Neural-network predictions (not first-principles results).

We ran ML-r2SCAN on the (114) Zn3MnSe4 surface (I-42m, No. 121) and found that its E_surf is 0.50 J m-2.